formula & space group & system & method & remark & result \\
\hline
mercury gallium selenide (HgGa$_{2}$Se$_{4}$) & I$\bar{4}$ & - & ML-r2SCAN meta-GGA & - & average electron effective mass 0.14 mₑ \\
In$_{0.3125}$Al$_{0.375}$Ga$_{0.3125}$Sb/In$_{0.625}$Al$_{0.375}$As$_{0.8125}$Sb$_{0.1875}$ heterostructure, pseudomorphic on InAs(001) & - & - & ML-HSE06 + SOC & this method failed a lab check & E$_{v}$(In$_{0.3125}$Al$_{0.375}$Ga$_{0.3125}$Sb) - E$_{v}$(In$_{0.625}$Al$_{0.375}$As$_{0.8125}$Sb$_{0.1875}$) 0.6 eV \\
Cd$_{2}$ZnS$_{3}$ & Cc & S vacancy, in the growth regime where the defect forms most readily & ML-r²SCAN+rVV10 with HSE06 band edges & further charges may be stable & formation energy for E$_{F}$ in the middle of the band gap 1.4 eV \\
Ta$_{2}$Ti$_{2}$Bi$_{3}$SbPt$_{4}$ & P$\bar{3}$m1 & - & ML-r2SCAN meta-GGA & - & plasma energy ħω_p 1.8 eV \\
K3NbOS3 & Pnma & - & ML-HSE06 hybrid DFT & - & estimated energy band gap 3.7 eV \\
(201) YbCaK$_{2}$Sb$_{2}$ surface & P$\bar{4}$m2 & - & ML-r2SCAN meta-GGA & - & E$_{surf}$ 0.4 J/m2 \\
CrRhF$_{6}$ & P312 & - & ML-r2SCAN meta-GGA & - & average electron effective mass 3 mₑ \\
P4$_{2}$/mmc PtS(101) on a R$\bar{3}$c AlF$_{3}$(0001) substrate, lattice match 3 & - & - & ML-r²SCAN+rVV10 with HSE06 band edges & - & E$_{v}$(PtS) - E$_{v}$(AlF$_{3}$) 5.8 eV \\